Estimates, from a fitted model

For each compound: ML-estimated enthalpy of formation from the elements [eV/atom]; ML-estimated mean atomic volume [Å³/atom]; ML-estimated bulk modulus [GPa]
Zn2Rh3 -0.29, 13.77, 193
Y2Ge3 -0.8, 21.3, 82
NaGaBr4 -1.3, 32.1, 11.8
AlHF2 -2.7, 10.05, 39.8
LaY2As2P -1.7, 25.4, 81
Ni3O4 -1.1, 9.61, 168
AlCo2Sn -0.33, 13.33, 164
Pr2SnPt10 -0.70, 17.67, 189
BiO0.63Se0.37I -0.75, 27.3, 32.4
BiSBr0.87Cl0.13 -0.59, 26.5, 27.5
EuI3 -1.5, 39.8, 17.0
SnZn -0.02, 21.8, 54
BaPd3 -0.49, 19.80, 91
Al3Rh -0.67, 15.03, 138
SrB2 -0.27, 14.99, 99
Li2NiGe2O6 -2.0, 10.72, 106
AlB3O6 -2.9, 8.92, 115
PN -0.02, 13.00, 59
Dy2Se3 -2.1, 25.4, 71
NiO3 -0.46, 9.94, 82
NbGe -0.48, 16.62, 171
Cs2YbTlCl6 -2.2, 34.0, 20.3
BaF2(H2O)2 -2.1, 10.67, 33.7
CsSb2 (P6/mmm, no. 191) -0.43, 41.3, 18.2